These calculated values have been blurred a little, so none is exact.

Q: What is the approximate r2SCAN+rVV10 ideal work of separation for hexagonal SrPd5(10-10)/orthorhombic KCuO2(010) (remark: this method failed a lab check: work of separation)? A: 1.21 J/m^2.
Here the ideal work of separation for P21/c SrBiO3(10-1) on F-43m AlSb(110) is given by approximate r2SCAN+rVV10 as 2.37 J/m^2.
Applied to rhombohedral Al2O3(01-12)/tetragonal CuInS2(101), approximate r2SCAN+rVV10 gives the ideal work of separation as 0.6 J/m^2.
According to approximate r2SCAN+rVV10, the ideal work of separation for tetragonal MnIr(110)/orthorhombic NiGe(101) equals 4.40 J/m^2.
Approximate r2SCAN+rVV10 | cubic InSb(111)A/palmierite-type Sr3V2O8(0001) | ideal work of separation | about 0.43 J/m^2
If you need the ideal work of separation for orthorhombic Co2Si(100)/cubic HfN(100), approximate r2SCAN+rVV10 gives about 4.39 J/m^2.
In the approximate r2SCAN+rVV10 description of Pm-3n Nb3Sn(100) on Cmcm La3TaO7(100) (remark: this method failed a lab check: work of separation), the ideal work of separation is 1.9 J/m^2.
Our approximate r2SCAN+rVV10 estimate of the ideal work of separation for hexagonal Ta5N6(0001)/hexagonal Ti(0001) is 5.6 J/m^2.
The table lists the approximate r2SCAN+rVV10 ideal work of separation for tetragonal CoPt(101)/orthorhombic Cu3Sn(100) as about 3.50 J/m^2.
System: hexagonal C(0001)/tetragonal TaAs(001); functional: approximate r2SCAN+rVV10; ideal work of separation: 1.6 J/m^2.
Within the approximate r2SCAN+rVV10 approximation, the ideal work of separation for I4/mcm Co2B(211) on R-3 SbI3(10-11) (remark: this method failed a lab check: work of separation) takes the value about 1.02 J/m^2.
The approximate r2SCAN+rVV10 prediction for the ideal work of separation of Pnma PtSi(101) on P63/mmc Mg(0001) is about 2.35 J/m^2.
Approximate r2SCAN+rVV10 puts the ideal work of separation for the ZrO2(210) (polar orthorhombic hafnia type)/Fe(110) interface (remark: this method failed a lab check: a work of adhesion's change between two substrates) at 1.75 J/m^2.
For the ideal work of separation of L21 Co2MnAl(100)/orthorhombic InGaN2(100) [wurtzite (11-20)] (remark: this method failed a lab check: work of separation), approximate r2SCAN+rVV10 yields 2.75 J/m^2.
The ideal work of separation that approximate r2SCAN+rVV10 assigns to orthorhombic ScAlN2(010) [wurtzite (10-10)]/SnSe(010) (Cmcm) is 0.80 J/m^2.
When the V-terminated A15-type V3Si(001)/In(101) interface is treated with approximate r2SCAN+rVV10, the ideal work of separation is about 2.10 J/m^2.
For P21/m MoTe2(001) on R3m GeTe(11-20) (remark: this method failed a lab check: work of separation), the ideal work of separation at the approximate r2SCAN+rVV10 level of theory is 0.00 J/m^2.
